Properties predicted by machine learning for materials that may not exist (not first-principles results).

Within ML-DFT (r2SCAN), NiTi on amorphous HfSiO4 (remark: a learned potential made the glass) is found to have a unrelaxed work of separation of 2.32 J/m². amorphous Si19.8Mg14.1Ti4.2O62 was studied in ML-DFT (r2SCAN) (remark: a learned potential made the glass), where its formation energy equals -2.95 eV/atom. Within ML-r2SCAN with hybrid band edges, 4H-SiC covered by a-Al0.5Mg0.5O0.91N0.23 (remark: a learned potential made the glass; this method failed a lab check) is found to have an electron barrier of 0.17 eV. PdRhP (space group P-62m) was studied in ML-DFT (r2SCAN), where its mean linear thermal expansion at 300 K equals 11.4 ppm/K. Within ML-r2SCAN with HSE06 band edges, Ru2B3 on GaN(0001) (remark: this method failed a lab check) is found to have an electron barrier of 1.32 eV. Within ML-r2SCAN with HSE06 band edges, the point defect Br_S in tetragonal PtS (Δμ at the growth limit of lowest defect ΔH_f) (remark: further charges may be stable) is found to have a formation energy with Fermi level in mid gap of 1.89 eV. Within ML-hybrid DFT (HSE06), CuZnNiTeO6 (space group Ibca) is found to have an electronic permittivity of 4.12. The point defect H_i in LaAcNb2O8 (space group I-4) was studied in ML-r2SCAN with HSE06 band edges (remark: further charges may be stable), where its transition level above valence band (0/-1) equals 4.34 eV.